All results below come from a machine-learned surrogate that estimates what the named method would give; none is a calculation or measurement. Some random noise has been added.

With the ML-predicted HSE06 functional, the total binding energy (fully separated minus clustered, neutral charge states throughout) for a cluster of one Al and three Mg substituted next to a vacancy in Ge (Fd-3m) works out to 4.1 eV.
The neutral binding energy (referenced to the two isolated neutral defects, positive if pairing is favoured) for SiGe, ordered as zinc blende (the real alloy is random) with the Bi-on-Ge substitution sitting right next to the Al_i defect, according to ML-predicted HSE06, is 0.4 eV.
With the ML-predicted r2SCAN functional, the segregation energy (minimum dopant energy over interface sites minus its energy within the semiconductor) for a single P atom replacing Si at the interface of Si(001) with an overlayer of NbGe2 (CrSi2 type) (remark: an idealized interface) works out to about -0.8 eV.
Within the ML-predicted HSE06 approximation, the interstitial trapping energy (energy before capture minus energy after, neutral charge states throughout) for the defect in Ge (Fd-3m) made by adding the N interstitial to the Bi4V complex takes the value about 0.9 eV.
The work of separation (relaxed, with the impurity staying on whichever surface gives the lower energy) obtained with ML-predicted r2SCAN+rVV10 for Be(0001)/B-ended TaB2(0001) (aluminium diboride structure) with a sheet density of 1.0e15 O atoms per cm² between film and substrate (remark: this method has passed no lab check, and failed one on pairs that react) is 1.84 J/m².
In this work, the relaxed film-substrate work of separation for a film of Ir(001) on ruthenium diboride-type RuB2(110) with an amount of O equivalent to 0.92 ML at the interface (remark: not checked against measurements) at the ML-predicted r2SCAN level is 0.58 J/m².
In the case of Ge (Fd-3m) with interstitial Na sitting right next to one Nb atom in place of a host Ge atom, the neutral-pair binding energy (positive when the pair is more stable than its separate neutral parts) from ML-predicted HSE06 is about 0.7 eV.
If you need the impurity-modified work of separation for a layer of Re(0001) on a substrate of Hf-ended SrHfO3(010) (orthorhombic perovskite structure) with 2.0 O atoms per square nanometre sandwiched between them (remark: not checked against measurements), ML-predicted r2SCAN gives 0.9 J/m2.
Estimated binding energy (drop in energy from two distant neutral defects to one neutral pair) for the 1NN complex of Sc substituting for Si with Ca on the Si sublattice in Si (ML-predicted HSE06): about 2.7 eV.
For the interfacial segregation energy (energy at the preferred interface site, taking the semiconductor interior as zero) of the SrSi/Si(110) interface with one Mg atom in place of a host Si atom (remark: an idealized interface), ML-predicted r2SCAN yields -3.21 eV.
As for the Rh(001)/CaTiO3(100) (orthorhombic perovskite structure) junction incorporating 9.8e14 S atoms per square centimetre (remark: not checked against measurements), the impurity-modified work of separation with ML-predicted r2SCAN comes out at 0.2 J/m².
Question: For a single N interstitial next to the Au_i defect in zircon, ZrSiO4, what is the neutral-pair binding energy in ML-predicted HSE06? Answer: 1.40 eV.
Here the energy of segregation (dopant at the optimal interface site minus dopant in the semiconductor) for one Mo atom in an interstitial position at the boundary between Ge(001) and a film of ZrNi3 (remark: an idealized interface) is given by ML-predicted r2SCAN as -2.34 eV.
This section concerns a film of Ni(111) on VN(110) (rock salt structure) with 8.4 Cl atoms per square nanometre at the interface (remark: not checked against measurements), whose impurity-modified work of separation in ML-predicted r2SCAN is 0.3 J/m².
At the ML-predicted HSE06 level, the binding energy (cost of moving the two defects far apart, all species neutral) for a vacant O site as a nearest neighbour of the Ta_Sc substitutional defect in Sc2O3 is about -1.11 eV.
Question: For Ti-ended aluminium diboride-type TiB2(0001) covered first with N at a dose of 9.7e14 cm^-2 and then with Al3Sc(111) (remark: not checked against measurements), what is the relaxed film-substrate work of separation in ML-predicted r2SCAN? Answer: 3.1 J/m².
